Surrogate-model predictions

Task: estimate the estimated r2SCAN result for interstitial As with charge +3 in Cu2O (Pn-3m) (cuprite).
Answer: hopping barrier for long-range diffusion 0.92 eV

Q: What does ML-predicted r2SCAN give for the Te_Co–V_Co complex in fluorite-type CoSi2?
A: The hopping barrier for long-range diffusion is 3.09 eV.

Task: estimate the ML-predicted r2SCAN result for Ru(i) with charge 0 in θ-Al2O3.
Answer: migration barrier 0.63 eV

Task: estimate the estimated r2SCAN result for F on interstitial sites in TaC (rock-salt).
Answer: migration barrier 1.15 eV

Q: What does ML-HSE06 give for the Fe_Hf–V_Hf complex in charge state -5 in HfO2 (P21/c) (monoclinic)?
A: The diffusion barrier is 2.5 eV.

Task: estimate the surrogate r2SCAN result for W migration by the interstitial mechanism in GaAs (F-43m) (zinc-blende, charge +2).
Answer: rate-limiting migration barrier 1.26 eV

Q: What does ML-HSE06 give for Co(i) carrying total charge +2 in Sc2O3 (Ia-3) (bixbyite)?
A: The diffusion barrier is 1.46 eV.

Q: What does surrogate HSE06 give for the Sn_Si–V_Si complex [+2] in 4H-SiC?
A: The migration barrier is 6.8 eV.

Task: estimate the ML-HSE06 result for the +3 state of interstitial P in La2O3 (hexagonal).
Answer: kinetic barrier to long-range diffusion 1.86 eV

Task: estimate the ML-predicted r2SCAN result for the interstitial Cd atom in the +2 charge state in LaAlO3 (R-3c) (rhombohedral).
Answer: kinetic barrier to long-range diffusion 1.21 eV

Q: What does estimated HSE06 give for interstitial Cd, q = 0 in AlAs (F-43m) (zinc-blende)?
A: The migration energy is 0.92 eV.

Task: estimate the ML-r2SCAN result for interstitially diffusing Al carrying total charge +3 in zinc-blende ZnTe.
Answer: migration enthalpy 1.07 eV

Task: estimate the ML-estimated r2SCAN result for Hf(i) in the 0 charge state in ZrO2 (P21/c) (monoclinic).
Answer: migration barrier 2.44 eV

Q: What does estimated r2SCAN give for Ti migration by the vacancy mechanism in ZnO (P63mc) (wurtzite, on Zn's site, paired with a vacancy of Zn, charge -2)?
A: The energy barrier for diffusion (excluding formation) is 1.34 eV.

Q: What does ML-r2SCAN give for As_Cu + V_Cu complex in Cu (fcc)?
A: The rate-limiting migration barrier is 0.85 eV.

Q: What does ML-estimated HSE06 give for Br migration by the vacancy mechanism in BeO (P63mc) (wurtzite, on O's site, paired with a vacancy of O, charge -1)?
A: The diffusion barrier is 5.66 eV.